Rough figures, taken from calculations and perturbed at random

[approximate r²SCAN] tetragonal HfSiO4 (#141), migration of the Mn interstitial, zircon-type, 3+ charge state, unpaired electrons: 4: migration barrier (along [0 0 1]) = 1.14 eV